Compound	Space group	System	Theory	Remark	Result
FePdTeO6	P42nm	O migration by the vacancy mechanism, charge: -2, path: the easiest	ML-HSE06 on a learned potential's paths	-	migration energy barrier 1.19 eV
AgCuF4	P-1	-	ML-r2SCAN+U	-	K0 58 GPa
Bi₈Cr₃Hf₁₈TbLi₃	P6̄2m, #189	-	ML-DFT-r2SCAN	-	enthalpy of formation -0.20 eV/atom
lithium silver indium telluride (LiAgIn₂Te₄)	I4̄, #82	-	ML-r2SCAN+rVV10	-	enthalpy of formation -0.53 eV/atom
Sr3Nb2SbN3O6	P1	-	ML-r2SCANh	-	static dielectric constant κ 42.0
CsSO₂Cl	P2₁/m, #11	-	ML-DFT-r2SCAN	-	estimated band-gap energy 2.96 eV
CuTaBr3	C2/m	Cu vacancy, in the growth that favours it most	ML-r2SCAN with HSE06 band edges	further charges may be stable	formation energy (EF = Eg/2) -0.07 eV
amorphous Ti77Te14Y9 oxide	-	-	ML-r2SCAN+rVV10	a learned potential made the glass	per-atom formation energy -3.05 eV/atom
bilayer TeO2	-	-	ML-r2SCAN+rVV10	this method failed a lab check	reversible work of separation per unit interface area 0.448 J/m²
hafnium zinc nitride (Hf₂ZnN)	Cmcm, #63	(010) surface plane	ML-DFT-r2SCAN	-	E_vac − EF 4.78 eV
amorphous La39Al28Si20Y13 oxide	-	-	ML-DFT-r2SCAN	a learned potential made the glass	ΔE_form -3.44 eV/atom
Ti13InB2N8	P-42m	-	ML-DFT-r2SCAN	-	mean linear CTE at room temperature 6.7 ppm/°C
manganese cobalt phosphide (Mn₅CoP₃)	Amm2, #38	-	ML-DFT-r2SCAN	-	estimated band-gap energy 0.00 eV
amorphous 46SiO₂·35TiO₂·19SrO	-	-	an ML model of a learned potential	-	ρ_mass 3.31 g/cm3
GaTe monolayer in contact with PtTe₂	-	-	ML-r2SCAN+rVV10 with HSE06 band edges	this method failed a lab check	φBn 0.79 eV
AuZn₁₂Ti₂Zr₁₀Y₅	Cmc2₁, #36	-	ML-DFT-r2SCAN	-	estimated band-gap energy 0.00 eV